Al0.0625Ga0.9375As/In0.5Ga0.5As0.875P0.125 on InP(001) was studied in ML-HSE06 + spin-orbit coupling (remark: this method failed a lab check), where its barrier height for electrons going from Al$_{0.0625}$Ga$_{0.9375}$As to In$_{0.5}$Ga$_{0.5}$As$_{0.875}$P$_{0.125}$ equals -0.19 eV.

Within ML-r2SCAN, TmIn₂Ge (space group F-43m, #216) is found to have a bulk modulus B of 64 GPa.

the Ba$_2$CaGa(113) surface (space group P4/mmm) was studied in ML-r2SCAN, where its electron work function equals 2.45 eV.

an YPt$_3$/AlSb(110) Schottky junction was studied in ML-r2SCAN, where its interface energy equals -0.21 J/m².

ScRhCuTi (space group F$\bar{4}$3m) was studied in ML-r2SCAN, where its predicted band gap E$_g$ equals 0.00 eV.

Within ML-HSE06, amorphous 42.9Al$_2$O$_3$-24.8Ta$_2$O$_5$-22.9La$_2$O$_3$-9.5SiO$_2$ (mol%) (remark: a learned potential made the glass) is found to have a predicted bandgap with tail states of 5.26 eV.

Within ML-G0W0 with spin-orbit coupling, Sr$_3$HfO$_5$ (space group P4/mmm) is found to have a predicted band gap E$_g$ of 5.08 eV.

InRh$_3$Te$_5$ (space group P2/m) was studied in ML-r2SCAN, where its predicted band gap E$_g$ equals 0.00 eV.

Within ML-r²SCAN+rVV10 with HSE06 band edges, GeS(100) with a TiSe(10$\bar{1}$0) overlayer, fit 2 (remark: this method failed a lab check) is found to have a φ$_{Bn}$ of 0.69 eV.

Within ML-r²SCAN with HSE06 band edges, TiAl2 on GaSb(001) (remark: this method failed a lab check) is found to have a φ$_{Bn}$ of 0.34 eV.

amorphous 36.2In$_2$O$_3$-46.2SnO$_2$-17.7Ga$_2$O$_3$ (mol%) was studied in ML-r²SCAN+rVV10 (remark: a learned potential made the glass), where its formation energy per atom equals -1.82 eV atom⁻¹.

OAl (space group P4/nmm) was studied in ML-r2SCAN, where its modulus of rigidity (G) equals 63 GPa.

Within ML-r2SCAN, MgLuCuSe$_3$ (space group Cmcm) is found to have a predicted band gap E$_g$ of 1.44 eV.

Within ML-r2SCAN, Zr$_3$Si$_2$ (space group P4/mbm) is found to have a direction-averaged coefficient of linear thermal expansion (CLTE) at 300 K of 7.2 ×10⁻⁶ K⁻¹.

Within ML-HSE06 + spin-orbit coupling, the Cd$_{0.625}$Zn$_{0.375}$Se/InP interface, coherently strained to (001)-oriented InP$_{0.75}$Sb$_{0.25}$ (remark: this method failed a lab check) is found to have a barrier height for holes going from Zn$_{0.375}$Cd$_{0.625}$Se to InP of -0.39 eV.

Within ML-r2SCAN, the (011) surface of BaCu3Ti8F40 (space group Cm) is found to have a surface energy of 0.30 J/m².

Within ML-r2SCAN, the TiGa$_2$Si(111) surface (space group P4$_2$/mmc) is found to have an electron work function of 4.23 eV.

a LaOF(100)/GaSb(110) heterostructure was studied in ML-r²SCAN+rVV10 with HSE06 band edges, where its barrier height for holes going from LaOF to GaSb equals -3.75 eV.

Si$_3$Bi$_{24}$PtRh$_4$ (space group P$\bar{3}$c1) was studied in ML-r²SCAN+rVV10, where its bulk modulus B equals 63 GPa.

Within ML-r2SCAN, neutral $\mathrm{v_{O}}$ in Sc$_3$YO$_2$ (space group Pmmn) (O-rich) is found to have an energy of formation of 6.51 eV.

Within ML-PBEsol, La$_2$Cu$_3$Sn (space group Fmmm) is found to have a predicted band gap E$_g$ of 0.00 eV.

Within ML-r2SCAN, the SrCu(TeO$_3$)$_2$(100) surface (space group C2/c) (from the bulk band edges) is found to have an ionisation energy of 5.56 eV.

the K$_2$LiSb(010) surface (space group Cmcm) was studied in ML-r²SCAN+rVV10, where its ionisation energy equals 2.28 eV.

Na$_3$Mg$_6$Sc(PO$_4$)$_6$ (space group P4$_2$/mmc) was studied in ML-r²SCAN+rVV10, where its modulus of rigidity (G) equals 66 GPa.

Within ML-r²SCAN+rVV10, Ho(0001) covered by TiSi(110) (remark: this method failed a lab check) is found to have an ideal work of separation of 2.93 J/m².

amorphous Zr90Si5Al5 oxynitride with 50% N was studied in ML-r²SCAN+rVV10 (remark: a learned potential made the glass), where its elastic modulus equals 151 GPa.

Rb4Hf2Te3S3 (space group I-42m) was studied in ML-r²SCAN+rVV10, where its formation energy equals -1.40 eV atom⁻¹.

RbTiP$_2$O$_7$ (space group P2$_1$/c) was studied in ML-r²SCAN+U+rVV10, where its modulus of rigidity (G) equals 37.8 GPa.

C15H19IN2O2S (space group P-1) was studied in ML-r²SCAN+rVV10, where its formation energy equals -0.13 eV atom⁻¹.

MgTa$_2$O$_6$(100) with an YSb(100) overlayer was studied in ML-r²SCAN+rVV10 with HSE06 band edges (remark: this method failed a lab check), where its φ$_{Bn}$ equals 0.39 eV.

ZnAl$_{10}$O$_{16}$ (space group Cm) was studied in ML-r²SCAN+U (remark: without LO-TO splitting), where its highest phonon wavenumber at q = 0 (without LO–TO splitting) equals 879 cm^-1.

Within ML-r2SCAN, SrGa$_2$Si$_2$ (space group P$\bar{3}$m1) is found to have a formation energy of -0.31 eV atom⁻¹.